Estimated by a model fitted to DFT

ML-estimated HSE06 predicts that Ga at an interstitial site immediately neighbouring the N vacancy in wurtzite GaN has a binding energy (positive if they attract) (v_N(-1) + Ga_i(+1) + e⁻ → v_N–Ga_i(-1)) of 3.41 eV.